Estimates for ideal, clean interfaces

{"formula": "P63/mmc Lu(10-10) on Fm-3m Ag(110)", "xc": "ML-r2SCAN+rVV10", "ideal work of separation [J/m²]": 2.59}
{"formula": "TaB2(10-11) on a KBrO3(11-20) substrate", "xc": "ML-r2SCAN+rVV10", "remark": "this method failed a lab check: work of separation", "ideal work of separation [J/m²]": 2.68}
{"formula": "MnAs(10-10) on a CeO2(110) substrate", "xc": "ML-r2SCAN+rVV10", "remark": "this method failed a lab check: work of separation", "ideal work of separation [J/m²]": 1.4}
{"formula": "Nb5Si3(110) on a Mo3Ga(110) substrate", "xc": "ML-r2SCAN+rVV10", "ideal work of separation [J/m²]": 4.8}
{"formula": "Mo2B(001) on a ZrMo2(100) substrate", "xc": "ML-r2SCAN+rVV10", "ideal work of separation [J/m²]": 5.34}
{"formula": "Ti8C5(0001) on a Pt2Si3(0001) substrate", "xc": "ML-r2SCAN+rVV10", "ideal work of separation [J/m²]": 4.3}
{"formula": "Nb5N6(10-10) on a Sr3BiN(100) substrate", "xc": "ML-r2SCAN+rVV10", "remark": "this method failed a lab check: work of separation", "ideal work of separation [J/m²]": 2.36}
{"formula": "Ag(100) on an AlP(110) substrate", "xc": "ML-r2SCAN+rVV10", "remark": "this method failed a lab check: work of separation", "ideal work of separation [J/m²]": 1.21}
{"formula": "V3Ge(111) on a Ta2GaC(0001) substrate", "xc": "ML-r2SCAN+rVV10", "ideal work of separation [J/m²]": 4.5}
{"formula": "BeSe(100) on a Na4OI2(001) substrate", "xc": "ML-r2SCAN+rVV10", "ideal work of separation [J/m²]": 0.33}
{"formula": "V(100) on an Os(10-10) substrate", "xc": "ML-r2SCAN+rVV10", "ideal work of separation [J/m²]": 5.9}
{"formula": "RuB2(110) on a MoO3(100) substrate", "xc": "ML-r2SCAN+rVV10", "remark": "this method failed a lab check: work of separation", "ideal work of separation [J/m²]": 1.84}
{"formula": "Pm-3m YPt3(111) on R-3m Bi(01-12)", "xc": "ML-r2SCAN+rVV10", "ideal work of separation [J/m²]": 2.02}
{"formula": "Pm-3m PbTiO3(110) on F-43m LiZnN(110)", "xc": "ML-r2SCAN+rVV10", "ideal work of separation [J/m²]": 1.54}
{"formula": "Mo2GaC(0001) on a Sr2PdO3(001) substrate", "xc": "ML-r2SCAN+rVV10", "remark": "this method failed a lab check: work of separation", "ideal work of separation [J/m²]": 1.74}
{"formula": "RuO2(101) on a MgBe2N2(10-11) substrate", "xc": "ML-r2SCAN+rVV10", "remark": "this method failed a lab check: work of separation", "ideal work of separation [J/m²]": 1.51}